Estimates, from a fitted model

Columns: ML-estimated static dielectric constant; ML-estimated fundamental gap [electronvolts]; ML-estimated melting point [K]
BiO4Rb5: 9.2 2.48 935
Br2H4NiO2: 5.4 3.56 585
silver monohydride: 16.7 2.02 696
Ba2Cd3HgO8Sr2 (space group P4/mmm): 19.7 2.56 1574
strontium silicofluoride: 7.2 11.03 886
Eu2NaO9TaW: 22.1 3.12 1819
Ba1.8Ca0.2HoNbCe0.018O6.036: 40.3 3.78 2552
CCaCu2O4: 9.9 3.35 1171
Ba3AgI3F4: 9.3 4.24 1095
K0.5Ti4Tl1.5O9: 33.8 2.93 1493
MgNd2O6Si: 18.3 5.80 2066
MnNd2O6Ti: 29.2 1.91 2066
GaO4Rb5 (space group Pbca): 9.4 3.41 1055
Ti0.2375Ir0.0125Zr0.25Hf0.25Sn0.25O2: 27.7 3.45 1990
RbTa0.8Nb0.2O3: 180 3.46 1660
LaLiO6Te2 (space group P21/c): 12.7 3.91 1223